ML estimates for possibly hypothetical materials:

Compound; Space group; System; Theory; Remark; Result
hexagonal Th2CP; P6_3/mmc, #194; (10-10) surface; ML-r2SCAN+rVV10; -; WF 3.20 eV
BiPO4(0001) on an AlInN2(110) [wurtzite (10-10)] substrate; -; -; ML-r2SCAN+rVV10; this method failed a lab check; work of separation per unit area 1.89 J/m^2
monoclinic KYW2O8; C2/m, #12; (11-1) surface, from the bulk band edges; ML-HSE; -; ionisation energy 8.15 eV
Bi(0001) on Li2O(111) (antifluorite structure); -; -; ML-r2SCAN+rVV10 with HSE06 band edges; -; electron barrier height 5.28 eV
tetragonal ScPO4; I4_1/amd, #141; V(Sc)^0, Sc-rich growth conditions; ML-r²SCAN; -; ΔEf 16.31 eV
In0.875Ga0.125As0.25P0.75/InxGa1−xP (x = 0.6875), (110) orientation, at the in-plane lattice constant of InP; -; -; ML-HSE06 with spin–orbit coupling; this method failed a lab check; valence band offset Ev(In0.875Ga0.125As0.25P0.75) − Ev(In0.6875Ga0.3125P) 0.05 eV
tetragonal Hf2AgAu3; P4mm, #99; -; ML-r²SCAN; -; ωp 3.01 eV
hexagonal Pd3Pt; P-6m2, #187; V(Pd)^0, Pd-rich growth conditions; ML-r²SCAN; -; ΔEf 0.79 eV
Al2O3 with a Th3Nb overlayer; -; -; ML-r²SCAN; "a learned potential made the glass; this method failed a lab check"; Φm,eff 3.55 eV
tetragonal Hf3VRh2; P4/mmm, #123; (100) surface; ML-r²SCAN; -; WF 3.73 eV
orthorhombic Hf3Ti2Ge3O16; Immm, #71; -; ML-HSE; -; εs 29.3
triclinic Sr3Ga4O9; P-1, #2; Cl(O); ML-r2SCAN+rVV10 with HSE06 band edges; further charges may be stable; acceptor level (-1/0) above Ev 4.05 eV
TiAlN2(001) [rock salt (100)]/LiH(100) interface; -; -; ML-r2SCAN+rVV10 with HSE06 band edges; this method failed a lab check; electron barrier height 0.43 eV
O3Ni2Sn3; Cmcm; Sn migration by the interstitial mechanism, path: the easiest; ML-r2SCAN on a learned potential's paths; -; migration energy 0.46 eV
orthorhombic MnZrO3; Pnma, #62; V(Mn)^0, Mn-rich growth conditions; ML-r²SCAN; -; ΔEf 3.42 eV
tetragonal Ba2ZrO4; I4/mmm, #139; Zr(Ba), under the most favorable growth conditions for the defect; ML-r2SCAN with HSE06 band edges; further charges may be stable; defect formation enthalpy with the Fermi energy at midgap -0.31 eV
LaScO3/YInO3 on SrZrO3(001); -; -; an ML model of a dielectric-dependent hybrid with spin–orbit coupling; this method failed a lab check; valence band offset Ev(LaScO3) − Ev(YInO3) -0.13 eV
orthorhombic Sc2GaN3; Pnma, #62; (100) surface, from the bulk band edges; ML-r²SCAN; -; ionisation energy 4.32 eV
Ge17Te78Se5 glass; -; -; ML-r2SCAN+D3; a learned potential made the glass; estimated Eg excluding tail states 0.95 eV
Fe(110) on LiF(001) (rock salt structure); -; -; ML-r2SCAN+rVV10 with HSE06 band edges; -; electron barrier height 5.75 eV
amorphous Sn57Al39Ag4 oxide; -; -; ML-r2SCAN+rVV10; a learned potential made the glass; ρ 5.59 g/cm3
Ge19As52Te15S14 glass; -; -; ML-r2SCAN+rVV10; a learned potential made the glass; elastic modulus (E) 28.4 GPa
monolayer Bi2Se3 on Nb(100); -; -; ML-r2SCAN+rVV10; -; work per unit area to rigidly separate the interface 5.60 J/m^2
amorphous Si66Nb19Ga15; -; -; ML-r²SCAN; a learned potential made the glass; per-atom formation energy 0.09 eV/atom